# Predictions of a model fitted to DFT for real and hypothetical materials

With ML-r2SCAN+rVV10, we obtain for Ga5O4P5Se6Zn10 (space group #14) (temperature: 300) a mean κ_lat at 300 K with no phonon–isotope scattering (r2SCAN phonon BTE) of 6.1 W m⁻¹ K⁻¹.
With ML-r²SCAN, we obtain for Cd15PdTe15 (space group #189) a mean κ_lat at 300 K with no phonon–isotope scattering (r2SCAN phonon BTE) of 1.60 W m⁻¹ K⁻¹.
Calculations on La2VO4(AsO4) (space group P-1) (at 300 K) with ML-r²SCAN yield a κL (isotopically pure) of 2.81 W m⁻¹ K⁻¹.
With ML-r²SCAN, we obtain for Ga3HS3SeSi (space group #4) a mean κ_lat at 300 K with no phonon–isotope scattering (r2SCAN phonon BTE) of 7.3 W m⁻¹ K⁻¹.
Calculations on MgZn3O4 (space group P212121) (at 300 K) with ML-r²SCAN yield a κL (isotopically pure) of 23.2 W m⁻¹ K⁻¹.
Calculations on Ga2GeLu2O8 (space group #12) with ML-r²SCAN yield a mean κ_lat at 300 K with no phonon–isotope scattering (r2SCAN phonon BTE) of 9.7 W m⁻¹ K⁻¹.
With ML-r²SCAN, we obtain for Al6B2C9Sr2 (space group #2) (at 300 K) a κL (isotopically pure) of 16.1 W m⁻¹ K⁻¹.
With ML-r²SCAN, we obtain for BeMgS2 (space group #216) (at 300 K) a κL (isotopically pure) of 27.4 W m⁻¹ K⁻¹.
Calculations on Bi2Ge3S6 (space group #12) (temperature: 300) with ML-r²SCAN yield a mean κ_lat at 300 K with no phonon–isotope scattering (r2SCAN phonon BTE) of 1.09 W m⁻¹ K⁻¹.
With ML-r²SCAN, we obtain for CdIn2Te4 (space group #12) a mean κ_lat at 300 K with no phonon–isotope scattering (r2SCAN phonon BTE) of 0.82 W m⁻¹ K⁻¹.
With ML-r²SCAN, we obtain for KN9Na2 (space group #98) (at 300 K) a κL (isotopically pure) of 1.18 W m⁻¹ K⁻¹.
With ML-r2SCAN+rVV10, we obtain for Cs5P3Sn (space group #12) (at 300 K) a κL (isotopically pure) of 0.36 W m⁻¹ K⁻¹.